Students should remember that Cu3Pd12Ru4Tb has an ML-estimated Debye θ of 329 kelvin.
Students should remember that CuS0.09Ir2Te3.91 has an ML-estimated Debye θ of 129 kelvin.
Students should remember that Ba0.8Sr0.2Pb3 has an ML-estimated Debye θ of 107 kelvin.
Students should remember that TlRu2 has an ML-estimated Debye θ of 347 kelvin.